Estimates, from a fitted model

# ML-estimated Debye temperature θ_D [K]; ML-estimated thermal conductivity [W/(m K)]; ML-estimated shear modulus [GPa]
LaTl0.9Pb0.1Ni 190 3.79 25.2
AlSiAu 310 27.2 46.0
Y2Be3Se6O18 340 2.36 25.7
trigonal Au0.13Pd0.87Te2 (P-3m1, #164) 210 15.5 25.8
SbP 250 9.2 28.2
LaSr0.33Ca0.67NiO4 420 2.17 65
Mg2BaSe3 260 1.49 26.5
Pt3In4La3 200 11.5 31.6
In5Hf13 250 13.6 56
NiS1.43Se0.57 360 4.14 50.1
Ir2SrSi2 330 31.5 87
Ba0.21Sr0.79Pb3 130 14.2 17.1
NaPdC2 300 8.5 24.1
monoclinic Bi2TaSi2 (Cc, #9) 200 7.8 31.9
Bi2Hf2Sr 170 6.2 32.1
InBeSbTe 250 7.9 28.1
SiLa3 190 7.5 23.6
cubic Ca3Cr2Si3S12 (Ia-3d, #230) 380 1.64 32.5
cubic RhZn3 (Pm-3m, #221) 340 45.4 51
MnSr2Sb2 220 1.65 23.3
NbBi (Pm-3m) 210 8.5 45.9
Cr6Ni6C 480 3.90 95
Pd2Sn2Sm 220 19.7 28.5
RbCeSb2 160 1.16 16.1
SnHo2V2 260 2.66 42.1
Cu4YSi4 460 30.8 68
CuRh2Se3.89Te0.11 200 1.89 23.7
TiS2P 390 3.77 38.5
N10Si3W2Zn3 510 8.5 78
V2Ge0.59P0.41C 610 24.3 122
MoGdBaTe3 180 1.00 23.3
BaPdCd 160 19.3 16.5